Surrogate-model predictions

Crystal & Theory & Remark & Work of separation [J/m^2] \\
\hline
BaSnO$_3$ (110) on a CdGeAs$_2$ (110) substrate & estimated r2SCAN+rVV10 & - & 1.28 \\
Ti$_2$O (0001) on a KLuS$_2$ (0001) substrate & estimated r2SCAN+rVV10 & this method failed a lab check: work of separation & 0.52 \\
Ni (111) on a BaO (110) (rock salt structure) substrate & estimated r2SCAN+rVV10 & this method failed a lab check: a work of adhesion's change between two substrates & 1.28 \\
YCuO$_2$ (11$\bar{2}$2) on a Li$_3$TaO$_4$ (001) substrate & estimated r2SCAN+rVV10 & - & 1.39 \\